Estimates, from a fitted model

Columns: ML-estimated thermal conductivity [W/(m K)]; ML-estimated atomic volume [Å³]; ML-estimated elastic modulus E [gigapascals]
ordered Cu2GeTe0.75Se2.25 | 1.49 22.7 63
Zn2As | 8.8 19.16 68
K2Li3P3O10 | 1.66 13.29 56
In2ReO5 | 4.85 12.10 192
Mn0.85Zn0.15CoP | 4.36 11.89 226
Bi6Sb5Te (space group C2/m) | 5.1 32.7 49.7
IrCd3 | 18.9 18.92 96
SrCuCO3F2 | 2.31 11.51 93
SiNbFe2 | 23.4 12.42 300
ZnSnP0.9As1.1 | 3.43 23.8 91
YCoP | 5.1 16.43 186
CuCo1.1Sn0.9S4 | 2.11 18.07 89
Ba4SnAs4 | 0.84 33.7 52
SrH7S3Se3C3N3 | 1.28 16.57 17.7
ordered Sr0.5Ca0.5SiO3 | 2.85 12.91 133
Zr3Li3Sb4 | 11.0 20.4 111